Output of a DFT surrogate for real and hypothetical materials (not calculations)

We ran ML-r2SCAN+rVV10 on amorphous Ge57Sb14S29 (remark: a learned potential made the glass) and found that its formation energy is 0.0 eV/atom.